1. KSr2BiO5 [Immm]: ML-r²SCAN hole effective mass 3 mₑ
2. amorphous As67Si13Te20: ML-r²SCAN+rVV10 (remark: a learned potential made the glass) mass density 4.7 g/cm3
3. V2MoSiO6 [P1]: ML-r²SCAN+U hole effective mass 6 mₑ
4. CsNBr3 [P2_1/c, No. 14], (11-1) surface: ML-r²SCAN+rVV10 surface energy 0.2 J/m^2
5. HfTa2 intermetallic [C2/m, No. 12], vacancy-mediated tantalum self-diffusion, path: the easiest: ML-r²SCAN on a learned potential's paths activation energy for migration 1.0 eV
6. HgF2(111) on a RuGa2(010) substrate: ML-r²SCAN+rVV10 with HSE06 band edges VBM of the film relative to the substrate -2.7 eV
7. CsPaPo2 [P2_1/m, No. 11]: ML-r²SCAN+rVV10 Drude plasma energy ħΩ_p 0.8 eV
8. bilayer HgBi2Se4: ML-r²SCAN+rVV10 (remark: this method failed a lab check) separation work 0.37 J/m^2
9. amorphous B24Co56Hf20: ML-r²SCAN (remark: a learned potential made the glass) formation energy per atom -0.2 eV/atom
10. GeC [F-43m]: ML-HSEsol predicted E_gap 2.5 eV
11. Cs2SnF4 [Cmcm]: ML-r²SCAN electron band mass 0.8 mₑ
12. Ti [Pm-3n], dilute Zn solute: ML-r²SCAN solution energy relative to the elemental solute -0.4 eV
13. Ti5Pd4Sn3 intermetallic [I4/mmm, No. 139]: ML-r²SCAN rigidity modulus 45 GPa
14. potassium lithium arsenide KLi2As [Pmmn, No. 59]: ML-r²SCAN static relative permittivity 10
15. KTaO3–Ba0.5Pb0.5Hf0.25Ti0.75O3 heterointerface, coherently strained to (001)-oriented NaTaO3: an ML model of a dielectric-dependent hybrid + SOC (remark: this method failed a lab check) VBM of the first layer relative to the second layer -1.2 eV
16. CaGeS2 [P2_1/m, No. 11]: ML-r²SCAN+rVV10 electron band mass 0.3 mₑ
17. barium palladium nickel germanide BaPdNiGe2 [P6_3/mmc, No. 194]: ML-r²SCAN rigidity modulus 30 GPa
18. CdAs2(100)/Nb3B2(100) interface: ML-r²SCAN+rVV10 (remark: this method failed a lab check) interface separation energy 3.0 J/m^2
19. PdSn on InAs(110): ML-r²SCAN interface energy E_int 0.7 J/m^2
20. amorphous B56Mg27Zr17 oxide: ML-r²SCAN with HSE06's shift (remark: a learned potential made the glass; this method failed a lab check) predicted Tauc gap 5.8 eV
21. Cu deposited on AlGaSb2(001): ML-r²SCAN interface energy E_int 0.9 J/m^2
22. K2Zr2Al4Sb2S11 [Pmn2_1, No. 31]: ML-r²SCAN formation energy -1.3 eV/atom
23. 4H-SiC/a-Si0.6Ba0.4O1.6 interface: ML-r²SCAN with hybrid band edges (remark: a learned potential made the glass; this method failed a lab check) CBM of the insulator relative to the semiconductor 1.8 eV
24. tin disulfide [C2/m, No. 12], (31-1) surface, from the bulk band edges: ML-HSE06 ionization energy 7.1 eV
25. scandium molybdenum oxide ScMoO4 [Pbcn, No. 60]: ML-HSE06 electronic part of the relative permittivity (ε_el) 6.0
26. Cs2NaBF6 [Fm-3m], (111) surface: ML-r²SCAN ionization energy 6.6 eV
27. barium strontium calcium sulfide Ba2SrCaS4 [P2/m, No. 10]: ML-HSE06 predicted E_gap 3.0 eV
28. SrLaAgTeS2 [Cmcm, No. 63]: ML-r²SCAN+rVV10 hole effective mass 0.8 mₑ
29. bilayer Mg(ONa)2: ML-r²SCAN+rVV10 (remark: this method failed a lab check) separation work 0.35 J/m^2
30. amorphous Zn0.43Ga0.3In0.27O1.28: ML-r²SCAN+rVV10 (remark: a learned potential made the glass) formation energy per atom -1.8 eV/atom
31. HfGa3 deposited on β-Ga2O3(-201): ML-r²SCAN interface energy E_int -0.4 J/m^2
32. TiO2(100) (P4_2/mnm) on a Ca3SnO(100) substrate: ML-r²SCAN+rVV10 with HSE06 band edges VBM of the film relative to the substrate -3.6 eV